Estimated by a model fitted to DFT

Compound, Functional, Remark, Separation work [J m⁻²]
Pm-3n V3Ge(100) on Pm-3m LuPd(100), ML-estimated r²SCAN+rVV10, -, 3.48
film of Mo3B2(201) on Hf3Ge2(110), ML-estimated r²SCAN+rVV10, -, 4.35
film of Bi4Se3(0001) on GaSb(111)A, ML-estimated r²SCAN+rVV10, this method failed a lab check: work of separation, 0.58
film of CuInS2(103) on Ca3V2O8(11-2), ML-estimated r²SCAN+rVV10, -, 1.16